Estimated by a model fitted to DFT

face-centered cubic Pd(111) deposited on trigonal TiTe<sub>2</sub>(0001); estimated r2SCAN+rVV10; work of separation: 1.69 J/m²
Fm-3m Al(110) on P63/mmc Ta3AlC2(0001); estimated r2SCAN+rVV10; work of separation: 3.63 J/m²